Predictions of a model fitted to DFT for known or invented materials

the Ti-Pd-Sn compound TiPdSn (F-43m, cubic) was studied in ML-r²SCAN, where its mean lattice thermal conductivity with one isotope of each element at 300 K by the Boltzmann equation in r2SCAN equals 15.4 W/(m K).

Within ML-r²SCAN, Ge1 Hf1 O4 (I41/amd, tetragonal) is found to have a mean lattice thermal conductivity with one isotope of each element at 300 K by the Boltzmann equation in r2SCAN of 13.1 W/(m K).

Within ML-r²SCAN, As2 Ga3 Mg1 O11 Ru1 (P4212, tetragonal) (at 300 K) is found to have an isotopically pure lattice thermal conductivity of 7.9 W/(m K).

manganese vanadium oxide (MnV2O7) (P21, monoclinic) (at 300 K) was studied in ML-r2SCAN+U, where its isotopically pure lattice thermal conductivity equals 3.3 W/(m K).

O15 Pb5 Se4 Zr1 (Cmm2, orthorhombic) (at 300 K) was studied in ML-r²SCAN, where its isotopically pure lattice thermal conductivity equals 0.76 W/(m K).

Ca1 O6 Sb1 V1 (P-31c, trigonal) (at 300 K) was studied in ML-r²SCAN, where its isotopically pure lattice thermal conductivity equals 4.8 W/(m K).

Within ML-r2SCAN+rVV10, calcium arsenide (CaAs2) (P41212, tetragonal) (at 300 K) is found to have an isotopically pure lattice thermal conductivity of 1.70 W/(m K).

Within ML-r2SCAN+rVV10, Be1 Ge1 N2 (Pna21, orthorhombic) (temperature: 300) is found to have a mean lattice thermal conductivity with one isotope of each element at 300 K by the Boltzmann equation in r2SCAN of 84 W/(m K).